crystal, symmetry, functional, predicted bandgap [eV]
Ta₇Nb₂Co₄Sn₂Pt, No. 98, ML-HSE06, 0.0
Bi5V3O15, Pnc2, ML-HSE06, 3.4
Na₂TlN, No. 114, ML-HSE06, 0.3
NiMgCl₄, No. 88, ML-HSE06, 4.4
Rb4B9S9, P-1, ML-HSE06, 4.1
C₁₆H₁₃BF₂O₃, No. 2, ML-HSE06, 3.2
NaAlSiSe₄, No. 6, ML-HSE06, 3.1
Ca₄PF₅, No. 12, ML-HSE06, 2.6
Sr₂GaAs₇SeI₂, No. 115, ML-HSE06, 1.1
Mn2SiO6, I41/a, ML-HSE06, 2.8
Ba₃GaSb₃, No. 64, ML-HSE06, 0.6
KTlMgSnO₄, No. 82, ML-HSE06, 3.7
AgMgAsO4, I-4, ML-HSE06, 3.5
Ba₂InPN₄, No. 31, ML-HSE06, 1.8
ScVSb₂Se₆, No. 1, ML-HSE06, 1.1
SbAsSe₃, No. 62, ML-HSE06, 1.0